## orthorhombic RhSnPd in Pmn2<sub>1</sub>, orthorhombic, (011) slab
ML-r2SCAN results
surface energy per unit area: 1.40 J/m^2

## monoclinic SrCa<sub>2</sub>MgPd in Cm, monoclinic, (100) slab
ML-r2SCAN results
surface energy per unit area: 0.51 J/m^2

## rhombohedral As<sub>6</sub>IrO<sub>12</sub> in R-3, rhombohedral, (11-20) slab
ML-r2SCAN results
surface energy per unit area: 0.11 J/m^2

## MgHgZnTe3 in C2/m, (11-8) surface
ML-r2SCAN+rVV10 results
surface energy per unit area: 0.33 J/m^2